Rough figures, taken from calculations and perturbed at random.

Result for V_Si-mediated Sb_Si diffusion in SiC (F-43m, cubic, 3C, q=+1, unpaired electrons: 2), approximate r2SCAN meta-GGA level, maximum E_saddle among steps that move the dopant: about 4.83 eV.
The approximate r2SCAN+rVV10 data give the work of separation (WoS) for orthorhombic CuTe (001) on top of monoclinic Ir4Si5 (001) as 0.78 J/m².
The entry for Ag migration by the interstitial mechanism in SiC (F-43m, 3C, charge +1) records the approximate r2SCAN meta-GGA energy barrier for three-dimensional migration as 1.03 eV.
Within the approximate HSE06+SOC approximation, the change in electron barrier height (ΔΦ_B,n) for Sb substituting for Ge in plane 4 (site 1, 4 Ge neighbors) at the a-Ti0.50Ge0.50/Ge interface, sample 1 takes the value about -0.7 eV.
Question: For Sb hopping between interstitial positions in Ge (Fd-3m, cubic, diamond-cubic, q=+1), what is the energy barrier for three-dimensional migration in approximate r2SCAN meta-GGA? Answer: 0.7 eV.
If you need the GB segregation energy E_seg per defect for a Σ17(223) iridium grain boundary with hydrogen in interstice 2, carbon in interstice 3, nitrogen replacing the large-volume host atom and phosphorus replacing the small-volume one, approximate r2SCAN (VASP, on a learned potential's structure, coarse mesh) gives about -0.9 eV.
